Machine-learning estimates, not calculations

ML-r2SCAN predicts that the +3 state of P interstitial in Al2O3 (θ-phase) has a rate-limiting migration barrier of 1.86 eV.

estimated HSE06 predicts that Re on the Al sublattice paired with Zr substituting for Al at nearest-neighbour distance in wurtzite AlN has a binding energy evaluated at mid-gap of -0.08 eV.

ML-estimated HSE06 gives Sc occupying one Si site adjacent to interstitial H in 4H-SiC a pair binding energy at total charge 0 of 1.69 eV.

estimated HSE06 predicts that Si on Hf's site next to interstitial Li in m-HfO2 has an energy lowering upon pairing, Si_Hf(-2) + Li_i(+1) → Si_Hf–Li_i(-1) of 1.45 eV.

surrogate HSE06 predicts that the H interstitial in the first coordination shell of W substituting for Ga in wurtzite GaN (remark: shallow levels aren't counted) has a position of the +1/0 level above the VBM of 2.65 eV.

ML-predicted HSE06 predicts that the V_Si defect directly beside the Y_Si substitutional defect in diamond cubic Si (remark: shallow levels aren't counted) has a E(0/-1) − E_VBM of 0.68 eV.